At the ML-DFT-r2SCAN level, O and Fe on each other's sites in Fe<sub>4</sub>O<sub>3</sub>B<sub>2</sub> (space group P4/mmm, No. 123) (charge: 0) shows a ΔE for site exchange of a nearby atom pair of 3.74 eV.